Sc₅ZnIn₃ (#193)
functional: ML-DFT (r2SCAN)
resistivity times mean free path along best axis: 19.8 ×10⁻¹⁶ Ω m²

Zn₃Sr₄Si₃O₁₂Se (#218)
functional: ML-r2SCAN+U
electron density of states mass: 0.41 m_e

MoAuZn2 (P4/mmm)
functional: ML-DFT (r2SCAN)
interband ε2 (1.25 eV): 24.0

Rb₂AgF₄ (#14)
functional: ML-DFT (r2SCAN)
minimum lattice thermal conductivity: 0.529 W/(m K)

Cr₅S₄ (#166)
functional: ML-DFT (r2SCAN)
reflectance (650 nm): 39.5 %

TaIr₃Ga₄ (#123)
functional: ML-DFT (r2SCAN)
interband ε2 (1.5 eV): 24.1

Fr₃CsGa₄O₈ (#19)
functional: ML-hybrid DFT (HSE06)
estimated least direct gap: 4.41 eV

Si₁₅H₁₂N₂O₂ (#4)
functional: ML-r2SCAN+rVV10 shifted to the HSE06 gap
Abbe number: 9.9

NBi₃ (#11)
functional: ML-r2SCAN+rVV10
cohesive energy with spin-orbit coupling: 2.53 eV/atom

AuSe₃ (#166)
functional: ML-r2SCAN+rVV10
resistivity times mean free path along best axis: 15.4 ×10⁻¹⁶ Ω m²

Ba₃Cu₃Pt₂ (#146)
functional: ML-vdW-DF3-opt2
net moment: 0.000 μB per atom

CuFe₂F₈ (#2)
functional: ML-r2SCAN+rVV10
estimated least direct gap: 1.26 eV

YGe3N5 (P212121), at 300 K
functional: ML-DFT (r2SCAN)
lattice thermal conductivity: 2.85 W/(m K)

C₉Mg₁₁NO₅ (#4)
functional: ML-r2SCAN+rVV10
elastic constant (C44): 64.7 GPa

YSc₃ (#166)
functional: ML-DFT (r2SCAN)
universal anisotropy index: 0.37

RuPd₄Pt₅ (#123)
functional: ML-DFT (r2SCAN)
reflectance (450 nm): 71.4 %

La₄Au (#87)
functional: ML-DFT (r2SCAN)
lowest plasmon: 10.3 eV

CaLaO(OH)S (R-3m)
functional: ML-optB86b-vdW
volume: 16.3 Å³ per atom

As₄P₈H₉Pd₃ (#113)
functional: ML-DFT (r2SCAN)
largest clamped film e31f: 0.106 C/m²

ScSnTe3 (P21/c), Mo on Te's site, in the growth that favours it most
functional: ML-r2SCAN with HSE06 band edges
remark: further charges may be stable
formation energy with Fermi level at valence band top (charge 0): 3.62 eV

ordered Rb₀.₅K₁.₅OsO₃ (#147), at 300 K
functional: ML-DFT (r2SCAN)
median lifetime (heat carriers): 5.6 ps

NaIr2O6 (P3m1)
functional: ML-DFT (r2SCAN)
elastic constant (C12): 89 GPa

Sr₂Ag₂Fe (#12)
functional: ML-DFT (r2SCAN)
cohesive energy: 2.87 eV/atom

SrWSeO₅F₂ (#14)
functional: ML-DFT (r2SCAN)
estimated gap slope with log volume: 1.51 eV